Estimates from a network trained on simulations for known or invented materials (not calculations):

Calculations on MnCu2F11 (No. 140) with ML-r2SCAN shifted to the HSE06 gap yield a refractive index at 589 nm of 2.1.
With ML-r2SCAN shifted to the HSE06 gap, we obtain for LiVO3 (Pbcm) a refractive index at 589 nm of 2.0.
Calculations on Mn2NbIn3(PO4)6 (No. 1) with ML-r2SCAN+U shifted to the HSE06 gap yield a refractive index at 589 nm of 1.8.
With ML-r2SCAN shifted to the HSE06 gap, we obtain for BaSr10As8P4 (No. 12) a refractive index at 589 nm of 3.4.